Machine-learning estimates, not calculations

formula	functional	remark	work of separation [J/m²]
TaO2 (100) [P4_2/mnm] on Cu6Sn5 (100) [C2/c]	estimated r2SCAN+rVV10	-	0.62
YScO3 (001) [Pnma] on SrTiO3 (110) [Pm-3m]	estimated r2SCAN+rVV10	-	3
K3OI (100) [Pm-3m] on GaN (11-20) [P6_3mc]	estimated r2SCAN+rVV10	-	1.71
Pm-3m ErMg(110) on Pnma SrH2(100)	estimated r2SCAN+rVV10	this method failed a lab check: work of separation	1.24
Au (110) [Fm-3m] on Ni3Sn4 (20-1) [C2/m]	estimated r2SCAN+rVV10	-	2.21
Ag2F (10-10) [P-3m1] on Cr2O3 (01-12) [R-3c]	estimated r2SCAN+rVV10	this method failed a lab check: work of separation	1.5
CuS (0001) [P6_3/mmc] on ZnSb (001) [Pbca]	estimated r2SCAN+rVV10	this method failed a lab check: work of separation	0.84
TmAu (110) [Pm-3m] on GeO2 (10-11) [P3_121]	estimated r2SCAN+rVV10	this method failed a lab check: work of separation	3.02
ZrTe3 (10-1) [P2_1/m] on ThNiSn (110) [F-43m]	estimated r2SCAN+rVV10	this method failed a lab check: work of separation	1.81
Na (110) [Im-3m] on V2C (110) [Pbcn]	estimated r2SCAN+rVV10	-	1.18
MoSe2 (0001) [P6_3/mmc] on Ba2ZrO4 (110) [I4/mmm]	estimated r2SCAN+rVV10	-	0.39
HfSe3 (001) [P2_1/m] on MgH2 (100) [P4_2/mnm]	estimated r2SCAN+rVV10	-	0.18
Ti (10-11) [P6_3/mmc] on PtGe2 (010) [Pnnm]	estimated r2SCAN+rVV10	-	3.51
Ti3AlC (100) [Pm-3m] on RbDyS2 (0001) [R-3m]	estimated r2SCAN+rVV10	this method failed a lab check: work of separation	0.28
P4/mbm Nb3Si2(100) on Fm-3m PrH2(111)	estimated r2SCAN+rVV10	-	2.22
RbLaSe2 (11-20) [R-3m] on InF3 (01-12) [R-3c]	estimated r2SCAN+rVV10	-	1.38
HfH2 (101) [I4/mmm] on TaVO5 (100) [Pnma]	estimated r2SCAN+rVV10	this method failed a lab check: work of separation	1.41
LuIr2 (111) [Fd-3m] on Ta (111) [Im-3m]	estimated r2SCAN+rVV10	-	5.25
SiO2 (001) [I-42d] on SiS2 (010) [Ibam]	estimated r2SCAN+rVV10	-	0.47
P63/mmc InSe(0001) on P-3m1 CaMg2N2(0001)	estimated r2SCAN+rVV10	-	0.41
I4/mmm TaNi2(001) on P-3m1 PtS2(0001)	estimated r2SCAN+rVV10	this method failed a lab check: work of separation	2.11
TaB (010) [Cmcm] on CrSi2 (10-10) [P6_222]	estimated r2SCAN+rVV10	this method failed a lab check: work of separation	5.05
ZrC (110) covered by Co (0001)	estimated r2SCAN+rVV10	this method has passed no lab check, and failed one on pairs that react	4.27
Fd-3m HfMo2(111) on Cmc21 Al4CO4(110)	estimated r2SCAN+rVV10	this method failed a lab check: work of separation	2.29